# Approximate values from a learned model for materials that may not exist (not calculations)

ML-r²SCAN gives Hf4Co3Cu2Pd [P21/m, monoclinic] a compression modulus of 153 GPa.